Machine-learning estimates, not calculations

Within ML-predicted HSE06, Na on Al's site next to Sn on Al's site in zinc-blende AlAs (F-43m) is found to have a binding energy Eb (Na_Al′ + Sn_Al^• -> (Na_Al-Sn_Al)^×, > 0 is attractive) of 0.43 eV.
A nearest-neighbor O_N–Be_i pair in wurtzite GaN was studied in estimated HSE06, where its binding energy Eb (neutral defects, > 0 is attractive) equals 0.04 eV.
Within surrogate HSE06, a nearest-neighbor Be_Si–Te_O pair in low quartz (SiO2) (remark: shallow levels aren't counted) is found to have a (−/0) level's depth below the conduction band minimum of 3.78 eV.
Within ML-HSE06, a nearest-neighbor As_Si–Na_i pair in diamond cubic Si is found to have a binding energy Eb (Fermi level at the conduction band minimum, > 0 is attractive) of 0.09 eV.
Y on Hf's site next to interstitial Fe in HfZrO4 (Pc) (an ordered alloy) was studied in surrogate HSE06, where its binding energy Eb (Y_Hf′ + Fe_i^•• -> (Y_Hf-Fe_i)^•, > 0 is attractive) equals 0.51 eV.
A nearest-neighbor Nb_Zn–Mn_i pair in zinc-blende ZnS (No. 216) was studied in estimated HSE06, where its binding energy Eb (Fermi level at the conduction band minimum, > 0 is attractive) equals 0.74 eV.
Within ML-estimated HSE06, a nearest-neighbor C_N–Mg_B pair in h-BN (No. 194) (remark: shallow levels aren't counted) is found to have a (+/2+) level relative to the valence band maximum of 0.45 eV.
Diffusion of the Br_O-V_O complex in GeO2 (No. 152) (α-quartz, q=+3) was studied in ML-predicted r2SCAN, where its migration barrier equals 2.67 eV.
Within surrogate HSE06, a nearest-neighbor F_O–Fe_Zn pair in B4 ZnO is found to have a binding energy Eb (F_O^• + Fe_Zn^× -> (F_O-Fe_Zn)^•, > 0 is attractive) of 0.08 eV.
Within ML-estimated HSE06, interstitial Fe diffusion in SnO2 (No. 136) (rutile, q=+3) is found to have a migration barrier of 0.52 eV.
Within ML-HSE06, a nearest-neighbor Be_Al–K_Al pair in w-AlN (remark: shallow levels aren't counted) is found to have a (+/2+) level's depth below the conduction band minimum of 5.41 eV.
Within estimated HSE06, a nearest-neighbor Hf_Y–Sn_Y pair in cubic Y2O3 (No. 206) is found to have a binding energy Eb (neutral defects, > 0 is attractive) of 2.19 eV.
P on C's site next to interstitial Li in C (Fd-3m) was studied in ML-estimated HSE06, where its binding energy Eb (Fermi level at the valence band maximum, > 0 is attractive) equals -1.1 eV.
Within ML-HSE06, a nearest-neighbor Hf_Ga–Sc_Ga pair in cubic GaSb is found to have a binding energy Eb (Fermi level at the conduction band minimum, > 0 is attractive) of 0.04 eV.
Within estimated HSE06, a nearest-neighbor As_O–N_i pair in m-HfO2 is found to have a binding energy Eb (As_O′ + N_i′′′ -> (As_O-N_i)′′′′, > 0 is attractive) of -0.36 eV.
Within ML-estimated r2SCAN, interstitial Ta diffusion in Ga2O3 (No. 12) (β-phase, q=+4) is found to have a migration barrier of 1.49 eV.
Within ML-HSE06, a nearest-neighbor Mn_Si–V_N pair in beta-Si3N4 (remark: shallow levels aren't counted) is found to have a (0/+) level relative to the valence band maximum of 1.36 eV.
A nearest-neighbor Fe_Zr–O_i pair in baddeleyite (ZrO2) was studied in ML-predicted HSE06 (remark: shallow levels aren't counted), where its acceptor ionization energy (−/0) equals 1.51 eV.
Au on Si's site next to S on Si's site in 4H-SiC (P63mc) was studied in surrogate HSE06, where its binding energy Eb (neutral defects, > 0 is attractive) equals 3.69 eV.
A nearest-neighbor Fe_Al–P_O pair in rhombohedral LaAlO3 (No. 167) was studied in ML-HSE06 (remark: shallow levels aren't counted), where its (5+/7+) level's depth below the conduction band minimum equals 4.55 eV.
Interstitial W diffusion in InGaZnO4 (No. 10) (ordered crystalline, q=+2) was studied in ML-estimated HSE06, where its migration barrier equals 1.24 eV.
Within ML-HSE06, Mg on In's site next to Sc on In's site in bixbyite In2O3 (Ia-3) is found to have a binding energy Eb (Mg_In′ + Sc_In^× -> (Mg_In-Sc_In)′, > 0 is attractive) of 0.01 eV.
Within ML-estimated HSE06, a nearest-neighbor C_O–Lu_Al pair in sapphire (Al2O3) (remark: shallow levels aren't counted) is found to have a (2−/−) level relative to the valence band maximum of 5.05 eV.
Within ML-estimated r2SCAN, Cl migration by the vacancy mechanism in InP (F-43m) (zinc-blende, on P's site, paired with a vacancy of P, charge +3) is found to have a migration barrier of 2.19 eV.